Surrogate-model predictions

| Crystal | Functional | Remark | Work of interfacial separation [J/m^2] |
|---|---|---|---|
| cubic AgCl(100)/monoclinic In2Ge2O7(110) interface | ML-estimated r2SCAN+rVV10 | - | 0.75 |
| tetragonal Ta2B(101)/fcc Cu(111) interface | ML-estimated r2SCAN+rVV10 | - | 3.68 |
| monoclinic Pd7Se2(10-1)/cubic LaN(100) interface | ML-estimated r2SCAN+rVV10 | this method failed a lab check: work of separation | 1.93 |
| delafossite CuCrO2(1-102)/tetragonal InGaSb2(100) [zincblende (110)] interface | ML-estimated r2SCAN+rVV10 | - | 0.6 |
| tetragonal Cr5B3(001)/hexagonal LiPd(10-10) interface | ML-estimated r2SCAN+rVV10 | - | 3.88 |
| P63/mmc Zr3Al3C5(0001) on P41212 Ti5Si4(100) | ML-estimated r2SCAN+rVV10 | - | 2.64 |
| cubic ErSb(100)/tetragonal CuBSe2(101) interface | ML-estimated r2SCAN+rVV10 | this method failed a lab check: work of separation | 0.93 |
| tetragonal SnF4(001)/tetragonal Cu2CdSnS4(001) interface | ML-estimated r2SCAN+rVV10 | - | 0.35 |